Estimates, from a fitted model

For each compound: ML-estimated static dielectric constant; ML-estimated energy of formation [eV/at.]; ML-estimated highest optical mode frequency [cm-1]
Ho0.95Lu0.05ScO3, 23.9 -3.93 674
Lu2HgSe4, 16.5 -1.50 216
TaBa2GdO6, 38.5 -3.45 774
PbTi0.22Sn0.78O3, 150 -1.81 770
Ta3Ba5SbO15, 23.4 -3.12 864
ZnBa2TeO6, 16.4 -2.36 717
LiI0.9Hf0.1 (Fm-3m), 13.1 -1.27 224
NbHfFeO6, 28.4 -2.87 835